A fitted model's guesses

Cs3CdI5 in I4/mcm, #140 by ML-r²SCAN+rVV10 => shear modulus 6.1 GPa
cubic Laves phase YRh2 (110) deposited on γ-Sr2GeSe4 (100) by ML-r²SCAN+rVV10 with HSE06 band edges (remark: this method failed a lab check) => electron barrier 0.56 eV